Task: estimate the ML-r²SCAN result for Sc6Ir2O (space group P21/c, monoclinic).
Answer: plasma frequency ω_p 1.6 eV

Q: What does ML-r²SCAN+rVV10 give for a-ZrSiYOxNy (Zr:Si:Y = 41:33:26, O:N = 50:50) (remark: a learned potential made the glass)?
A: The volumetric mass density is 4.7 g cm⁻³.

Task: estimate the ML-r²SCAN+rVV10 result for GeH4 (space group P21).
Answer: predicted band gap E_g 6.0 eV

Task: estimate the ML-r²SCAN result for a neutral Fr vacancy in Fr6Te2S (space group Pnma) (Fr-rich).
Answer: formation energy E_f 2.2 eV

Task: estimate the ML-r²SCAN+rVV10 with HSE06 band edges result for Fm-3m PrH2(111) on Fm-3m HfO2(110) (remark: this method failed a lab check; 4f levels left out).
Answer: n-type Schottky barrier height 1.1 eV

Task: estimate the ML-r²SCAN result for Ta and Au on each other's sites in Ta3V3BiAu (space group Pm-3n, cubic) (charge: 0).
Answer: close anti-site pair energy 0.5 eV

Task: estimate the ML-r²SCAN+rVV10 result for Ca(001) on Ta2O5(111) (B-type pentoxide structure) (remark: this method failed a lab check).
Answer: work of separation W_sep 1.9 J m⁻²

Q: What does ML-r²SCAN give for amorphous Si47Y28Mg16La9 oxide (remark: a learned potential made the glass)?
A: The formation energy E_f is -3.3 eV/atom.